Properties predicted by machine learning for materials that may not exist (not simulated directly):

ML-HSE06 run on Cs2ZnBr4 [Pnma] finished: electronic part of the relative permittivity (εel) = 2.84
ML-r2SCAN run on Sc2TiO5 [C2/c] finished: electronic part of the relative permittivity (εel) = 5.02
ML-r2SCAN run on CuSiO3·H2O [R-3] finished: electronic part of the relative permittivity (εel) = 3.09
ML-r2SCAN run on ZrWO4 [P2/c] finished: ε_elec from r2SCAN = 6.84
ML-HSE06 run on Mg15PdS16 [Im-3m] finished: electronic part of the relative permittivity (εel) = 5.40
ML-r2SCAN run on Mg2Ge2Sb3P [C2] finished: ε_elec from r2SCAN = 12.1
ML-HSE06 run on Hf3Ti2GeO12 [I41/a] finished: electronic part of the relative permittivity (εel) = 4.70
ML-HSE06 run on K2TaSbO6 [C2/c] finished: electronic part of the relative permittivity (εel) = 3.54
ML-HSE06 run on Mg2Nb2VGe4O15 [P-1] finished: electronic part of the relative permittivity (εel) = 3.96
ML-r²SCANh run on BaCeFe4AgGe2S11 [P1] finished: electronic part of the relative permittivity (εel) = 6.32
ML-r²SCAN and r²SCAN+rVV10 run on CsSmSe2 [R-3m] finished: electronic part of the relative permittivity (εel) = 5.15
ML-r2SCAN run on Na4TeO5 [I4/m] finished: ε_elec from r2SCAN = 2.91
ML-HSE06 run on Mg2P2Te6 [C2/m] finished: electronic part of the relative permittivity (εel) = 8.2
ML-r2SCAN run on Al3Tl2Bi5F30 [P-1] finished: electronic part of the relative permittivity (εel) = 2.75
ML-r2SCAN run on AgHgSe [P-1] finished: ε_elec from r2SCAN = 11.1
ML-r2SCAN run on SrCr3BiB2O9 [P2_1/m] finished: electronic part of the relative permittivity (εel) = 5.15
ML-r2SCAN run on Ag2BeSiO4 [P-31m] finished: electronic part of the relative permittivity (εel) = 4.64
ML-HSE06 run on Be6Ag2SnTeS8 [P-1] finished: electronic part of the relative permittivity (εel) = 5.82
ML-HSE06, on the structure from r²SCAN+U run on CaYTe2IrRhO12 [P-1] finished: electronic part of the relative permittivity (εel) = 4.70
ML-r²SCAN+rVV10 and HSE06 run on Rb14VRe7Cl35O6 [I4/mmm] finished: electronic part of the relative permittivity (εel) = 3.01
ML-r2SCAN run on Hf3TiO8 [I-42m] finished: ε_elec from r2SCAN = 5.02
ML-HSE06 run on CsSb2 [C2/m] finished: electronic part of the relative permittivity (εel) = 7.50
ML-r2SCAN run on Zn3Sc2N4 [P3m1] finished: ε_elec from r2SCAN = 8.1
ML-r²SCAN+rVV10 and HSE06 run on KMn2Bi2 [I4/mmm] finished: electronic part of the relative permittivity (εel) = 10.8
ML-HSE06 run on PrTa3B4O15 [P63mc] finished: electronic part of the relative permittivity (εel) = 3.54
ML-HSE06 run on Bi2Te3O12 [C2/c] finished: electronic part of the relative permittivity (εel) = 4.26
ML-r2SCAN run on Cd3Be7Ga4Se15 [P1] finished: ε_elec from r2SCAN = 6.58
ML-HSE06 run on LaB2HPd2F14 [P312] finished: electronic part of the relative permittivity (εel) = 2.35
ML-r2SCAN run on Na2SO4·8H2O [P-1] finished: ε_elec from r2SCAN = 2.15
ML-HSE06 run on LiBiHgF6 [P-31c] finished: electronic part of the relative permittivity (εel) = 2.77
ML-r2SCAN run on AgCoF4 [Cmc2_1] finished: electronic part of the relative permittivity (εel) = 3.98
ML-HSE06 run on Cr2W3O12 [Pbcn] finished: electronic part of the relative permittivity (εel) = 3.24